Approximate values: calculated results with some random noise added.

Question: For a V_O-Si_Al pair in rhombohedral LaAlO3, what is the lowest energy found at a separation of 4.14 Å relative to the nearest-neighbor pair (charge state +3) in approximate r²SCAN? Answer: -0.14 eV.
The lowest energy found at a separation of 4.5 Å relative to the nearest-neighbor pair (charge state -1) for a N_O-Al_Y pair in C-type Y2O3, according to approximate r²SCAN, is 0.5 eV.
The lowest energy found at a separation of 4.5 Å relative to the nearest-neighbor pair (charge state +1) obtained with approximate r²SCAN for a S_N-P_N pair in GaN is about -0.02 eV.
The entry for a N_O-Hf_Si pair in α-quartz SiO2 (#154) records the approximate r²SCAN lowest energy found at a separation of 3.62 Å relative to the nearest-neighbor pair (charge state -1) as -0.71 eV.
The entry for a Sc_Zr-N_O pair in monoclinic ZrO2 (#14) records the approximate r²SCAN lowest energy found at a separation of 4.94 Å relative to the nearest-neighbor pair (charge state -2) as about -0.10 eV.
Q: What is the approximate r²SCAN lowest energy found at a separation of 4.68 Å relative to the nearest-neighbor pair (charge state -3) for P on Si's site next to a vacancy of Zr in ZrSiO4 (I41/amd) (remark: P_Si–v_Zr can rearrange into a lower defect)? A: about 0.49 eV.
Turning to Ca on Zr's site next to a vacancy of O in monoclinic ZrO2 (P21/c), the approximate r²SCAN lowest energy found at a separation of 3.61 Å relative to the nearest-neighbor pair (charge state 0) amounts to about 0.57 eV.
For a V_O-In_Sn pair in rutile SnO2 (#136), the lowest energy found at a separation of 4.26 Å relative to the nearest-neighbor pair (charge state +1) expected from approximate r²SCAN is about 0.7 eV.
In the case of a N_O-La_Hf pair in monoclinic HfO2, the lowest energy found at a separation of 4.36 Å relative to the nearest-neighbor pair (charge state -2) from approximate r²SCAN is about -0.38 eV.
The entry for a F_O-Ba_Hf pair in monoclinic HfO2 (#14) records the approximate r²SCAN lowest energy found at a separation of 3.57 Å relative to the nearest-neighbor pair (charge state -1) as 0.5 eV.
Turning to a Ga_Al-Ca_Al pair in AlN, the approximate r²SCAN lowest energy found at a separation of 4.37 Å relative to the nearest-neighbor pair (charge state -1) amounts to -0.03 eV.
Method: approximate r²SCAN; property: lowest energy found at a separation of 4.91 Å relative to the nearest-neighbor pair (charge state 0); structure: a Sc_Zr-F_O pair in monoclinic ZrO2; value: 0.38 eV.
When N on O's site next to Ta on Zr's site in monoclinic ZrO2 (P21/c) is treated with approximate r²SCAN, the lowest energy found at a separation of 4.52 Å relative to the nearest-neighbor pair (charge state 0) is 0.00 eV.
In the case of a Sc_Ga-S_N pair in GaN, the lowest energy found at a separation of 4.54 Å relative to the nearest-neighbor pair (charge state +1) from approximate r²SCAN is about 0.05 eV.
Approximate r²SCAN | a Bi_Ge-Bi_Ge pair in Ge | lowest energy found at a separation of 4.71 Å relative to the nearest-neighbor pair (charge state +2) | 0.0 eV
